Estimated by a model fitted to DFT

According to ML-predicted r2SCAN, V_Si-mediated H_Si diffusion in 3C-SiC (#216) (+1 charge state) has a migration barrier of 4.18 eV.
At the ML-predicted r2SCAN level, sulfur interstitial migration in garnet Y₃Al₅O₁₂ (#230) (neutral) shows a migration barrier of 0.64 eV.
At the ML-estimated HSE06 level, In migration by the vacancy mechanism in HfO2 (P21/c) (monoclinic, on Hf's site, paired with a vacancy of Hf, charge -5) shows a migration barrier of 2.39 eV.
According to estimated r2SCAN, V_N-mediated Mo_N diffusion in WC-type TaN (#187) has a migration barrier of 4.79 eV.
At the ML-predicted HSE06 level, zirconium interstitial migration in zincblende CdTe (#216) (+2 charge state) shows a migration barrier of 1.24 eV.
At the estimated r2SCAN level, bismuth interstitial migration in cuprite Cu₂O (#224) (+3 charge state) shows a migration barrier of 0.86 eV.
At the ML-HSE06 level, tantalum interstitial migration in zincblende GaP (#216) (+2 charge state) shows a migration barrier of 1.88 eV.
At the ML-r2SCAN level, V_C-mediated Bi_C diffusion in diamond-cubic C (#227) (neutral) shows a migration barrier of 10.75 eV.
At the estimated HSE06 level, Ti migration by the interstitial mechanism in Si (Fd-3m) (diamond-cubic, charge -1) shows a migration barrier of 1.63 eV.
At the estimated r2SCAN level, titanium interstitial migration in diamond-cubic Ge (#227) (neutral) shows a migration barrier of 1.25 eV.
At the estimated HSE06 level, Au migration by the interstitial mechanism in InP (F-43m) (zinc-blende, charge -1) shows a migration barrier of 0.79 eV.
According to ML-estimated HSE06, bismuth interstitial migration in β-Ga₂O₃ (#12) (+1 charge state) has a migration barrier of 0.76 eV.
According to ML-estimated r2SCAN, In migration by the interstitial mechanism in GeO2 (P42/mnm) (rutile, charge +1) has a migration barrier of 0.67 eV.
At the ML-estimated r2SCAN level, Hf migration by the interstitial mechanism in GaAs (F-43m) (zinc-blende, charge +4) shows a migration barrier of 2.22 eV.
According to surrogate HSE06, V_N-mediated C_N diffusion in orthorhombic Si₂N₂O (#36) (+2 charge state) has a migration barrier of 3.74 eV.
According to ML-predicted r2SCAN, iron interstitial migration in zincblende ZnSe (#216) (+3 charge state) has a migration barrier of 0.77 eV.
At the surrogate r2SCAN level, Zr migration by the interstitial mechanism in YF3 (Pnma) (orthorhombic, charge +2) shows a migration barrier of 1.72 eV.
At the ML-r2SCAN level, F migration by the interstitial mechanism in Pt (Fm-3m) (fcc) shows a migration barrier of 1.08 eV.
According to estimated r2SCAN, Sn migration by the vacancy mechanism in TiN (Fm-3m) (rock-salt, on N's site, paired with a vacancy of N) has a migration barrier of 4.03 eV.
According to estimated r2SCAN, bismuth interstitial migration in rocksalt MgO (#225) (+5 charge state) has a migration barrier of 3.91 eV.
At the surrogate HSE06 level, palladium interstitial migration in bulk 2H-WS₂ (#194) (neutral) shows a migration barrier of 1.01 eV.
According to ML-predicted HSE06, copper interstitial migration in ordered zincblende SiGe (#216) (-1 charge state) has a migration barrier of 0.64 eV.
At the surrogate r2SCAN level, tellurium interstitial migration in zircon-type ZrSiO₄ (#141) (neutral) shows a migration barrier of 0.34 eV.
According to ML-estimated r2SCAN, nickel interstitial migration in bulk 2H-WSe₂ (#194) (+2 charge state) has a migration barrier of 1.14 eV.